Estimated by a model fitted to DFT

ML-predicted HSE06 run on w-AlN, Cd_Al-Cl_i complex finished: binding energy (positive if they attract) (Cd_Al(-1) + Cl_i(-1) → Cd_Al–Cl_i(-2)) = -0.03 eV
surrogate HSE06 run on 4H-SiC, fluorine interstitial beside a Bi_Si substitution finished: stabilization energy of the pair in Bi_Si(+1) + F_i(+1) → Bi_Si–F_i(+2) = -0.24 eV
estimated HSE06 run on HfO2 (Pca21), B substituting for Hf and Sc substituting for Hf on neighbouring sites finished: binding energy for B_Hf(-3) + Sc_Hf(-1) → B_Hf–Sc_Hf(-4) = -0.23 eV
ML-HSE06 run on antiferrodistortive SrTiO₃, complex formed by carbon substituting for oxygen and interstitial vanadium finished: binding energy (> 0 is attractive) for C_O•••• + vanadiumᵢ•• ⇌ (C_O–vanadiumᵢ)•••••• = -0.08 eV
ML-predicted HSE06 run on β-Si3N4, single Li atom replacing Si directly beside substitutional B on the Si site finished: binding energy of the -4 complex = -1.6 eV
ML-HSE06 run on wurtzite GaN, 1NN complex of substitutional Mg on the Ga site with the Co_i defect finished: reaction energy gain for Mg_Ga(-1) + Co_i(+1) → Mg_Ga–Co_i(0) = 0.77 eV
estimated HSE06 run on InGaZnO4 (P2/m), calcium at a gallium site paired with a Ge_Ga substitution, an ordered alloy finished: binding energy when E_F lies at mid-gap = 0.45 eV
ML-predicted HSE06 run on rutile GeO2, Al replacing a Ge atom next to a Cu atom occupying a Ge site finished: binding energy associated with Al_Ge(-1) + Cu_Ge(-2) → Al_Ge–Cu_Ge(-3) = -0.47 eV
ML-predicted HSE06 run on bixbyite In2O3 (Ia-3), nearest-neighbor pair of a Ge atom occupying an In site and Cl replacing an O atom finished: pair binding energy for a Fermi level at the host's own trapped hole's level = -0.34 eV
ML-estimated HSE06 run on corundum (Al2O3), one H atom in an interstitial position in the first coordination shell of the Ni interstitial finished: reaction energy gain for H_i(-1) + Ni_i(0) → H_i–Ni_i(-1) = 0.62 eV
surrogate HSE06 run on diamond cubic Si (Fd-3m), nearest-neighbour configuration of substitutional Pd on the Si site and one Pd atom in place of a host Si atom finished: association energy for Pd_Si(+1) + Pd_Si(+1) → Pd_Si–Pd_Si(+2) = 0.89 eV
surrogate HSE06 run on α-quartz SiO2, Be_Si-Mg_Si complex finished: binding energy when E_F lies at mid-gap = -0.85 eV
ML-predicted HSE06 run on monoclinic Ga2O3, extra, interstitial fluorine atom beside an extra, interstitial cobalt atom finished: association energy for Co_i(+2) + F_i(0) → Co_i–F_i(+2) = 0.34 eV
ML-estimated HSE06 run on diamond-cubic Ge, Ga-on-Ge substitution and the Li-on-Ge substitution on neighbouring sites finished: equilibrium binding energy at the conduction band's bottom = -0.47 eV
ML-HSE06 run on SiGe, ordered as zinc blende (the real alloy is random), Li_i-Ni_i complex finished: binding energy with the Fermi level at mid-gap = 0.14 eV
ML-HSE06 run on wurtzite ZnO (P63mc), one In atom in place of a host Zn atom with one Cl atom in place of a host O atom as its nearest neighbour finished: binding energy, neutral complex from neutral partners = -0.79 eV
ML-HSE06 run on rutile TiO2, extra H atom between lattice sites with a single Lu atom replacing Ti as its nearest neighbour finished: binding energy (attraction positive) for Lu_Ti(-1) + H_i(+1) → Lu_Ti–H_i(0) = 0.02 eV
ML-predicted HSE06 run on zinc-blende GaAs, Al on the Ga sublattice as a nearest neighbour of Ti substituting for Ga finished: energy released by the reaction Al_Ga(0) + Ti_Ga(0) → Al_Ga–Ti_Ga(0) = -0.01 eV